K0.5Na0.5Ta0.25Nb0.75O3/BiAlxSc1−xO3 (x = 0.75) interface on Ca0.5Pb0.5Zr0.5Ge0.5O3(001) by an ML model of a dielectric-dependent hybrid+SOC (remark: this method failed a lab check) => hole barrier from the first layer into the second -0.55 eV
amorphous Zr₀.₅Dy₀.₅O₁.₀₇N₀.₄₆/4H-SiC by ML-r2SCAN with hybrid band edges (remark: a learned potential made the glass; this method failed a lab check; 4f levels left out) => electron barrier -0.20 eV
MgS0.4375Se0.5Te0.0625/Zn0.0625Cd0.5Mg0.4375S on Zn0.0625Cd0.9375S(001) by ML-HSE06+SOC (remark: this method failed a lab check) => hole barrier from the first layer into the second 0.36 eV
Sr₅Fe₅Se₁₄ (space group C2/m), (31-3) face by ML-r2SCAN meta-GGA => surface energy 0.36 J/m²
CsPrSe2 (space group Ccc2) by ML-HSE06 hybrid DFT => electronic permittivity 4.95
Mo₃Ti/amorphous HfO₂ interface by ML-r2SCAN meta-GGA (remark: a learned potential made the glass) => unrelaxed work of separation 3.06 J/m²
MnCoGe (space group P6₃/mmc) by ML-r2SCAN meta-GGA => plasma frequency 4.55 eV
Li₂In₄SiPt (space group P4/mmm), (100) face by ML-r2SCAN meta-GGA => surface energy 0.62 J/m²
barium tritelluride (BaTe₃) (space group P-42₁m) by ML-r2SCAN meta-GGA => mean lattice thermal conductivity with one isotope of each element at 300 K by the Boltzmann equation in r2SCAN 0.71 W/(m K)
LuTaO₄(010) [P2/c]/CaTiO₃(010) [Pnma] heterojunction, coincidence cell 4 by ML-r2SCAN+rVV10 with HSE06 band edges => valence offset (film less substrate) -0.88 eV
YCuThTe₄ (space group P-1), point defect V_Te by ML-DD-RSH-CAM (remark: further charges may be stable) => transition level above valence band (0/-1) 1.37 eV
LaAl7N8 (space group Cm), Al vacancy by ML-r2SCAN with HSE06 band edges (remark: further charges may be stable) => transition level above valence band (+1/0) 1.06 eV
Na2Pu2Pb2O7 (space group P-3) by ML-r2SCAN meta-GGA => predicted band gap 0.98 eV
SrZnV₂O₇ (space group P2₁/c) by ML-r2SCAN meta-GGA => static dielectric constant 10.1
Cr(110) coating on Al₂SiO₅(101) by ML-r2SCAN+rVV10 (remark: this method failed a lab check) => work of separation 1.40 J/m²
Y₂W₃N₆ (space group P6₃/mcm) by ML-r2SCANh => formation energy -1.14 eV per atom
Na₇Ca₂Zn (space group P4/nmm), (111) face by ML-r2SCAN meta-GGA => surface energy 0.31 J/m²
FeB-type thorium monosilicide, (010) face by ML-r2SCAN+rVV10 => surface energy 1.44 J/m²
Zr₂Mg₂Tl (space group Cmmm), (111) face by ML-r2SCAN meta-GGA => work function 3.84 eV
Cu₃Au(111) coating on Si-terminated W₅Si₃(110) by ML-r2SCAN+rVV10 (remark: this method failed a lab check) => work of separation 2.74 J/m²
Os(0001) coating on NaCl(110) by ML-r2SCAN+rVV10 (remark: this method failed a lab check) => work of separation 0.60 J/m²
Au5Bi2Sb2 (space group C2/m), (001) surface by ML-r2SCAN+rVV10 => work function 4.47 eV
monolayer PtS2 on As(0001) by ML-r2SCAN+rVV10 with HSE06 band edges (remark: this method failed a lab check) => electron barrier 0.43 eV
SnGe3Bi8Se16 (space group Cm) by ML-r2SCAN meta-GGA => mean lattice thermal conductivity with one isotope of each element at 300 K by the Boltzmann equation in r2SCAN 0.71 W/(m K)